Estimated by a model fitted to DFT

P63/mmc Sr(10-11) on Fm-3m Rh(111) was studied in estimated r²SCAN+rVV10, where its work of separation equals 2.7 J/m².
Within estimated r²SCAN+rVV10, I4/mmm VNi3(112) on Fm-3m Ag(110) is found to have a work of separation of 2.65 J/m².